Within ML-r2SCAN+rVV10 with HSE06 band edges, C incorporated on the P sublattice (C_P) in ordered InAs₀.₂₅P₀.₇₅ in P4̄3m, cubic (remark: further charges may be stable) is found to have a charge-state transition level (−1/0) referenced to the VBM of 0.03 eV. Ag₂SrF₈ in I4̄, tetragonal was studied in ML-hybrid DFT (HSE06), where its predicted bandgap equals 3.82 eV.